Rough figures, taken from calculations and perturbed at random

At the approximate HSE06 level, the 1NN complex of a vacancy on the N sublattice with the Ca_Al substitutional defect in wurtzite AlN in P63mc shows an energy released by the reaction Ca_Al(-1) + v_N(0) → Ca_Al–v_N(-1) of 1.28 eV.

According to approximate HSE06, the first-neighbour pair formed by the C monovacancy and B substituting for C in cubic diamond (C) has a binding energy with the Fermi level at the valence band's top of 2.66 eV.